formula & theory & remark & work of separation [J/m²] \\
\hline
Au(111)/MgWO4(−111) interface & ML-r²SCAN+rVV10 & this method failed a lab check & 0.49 \\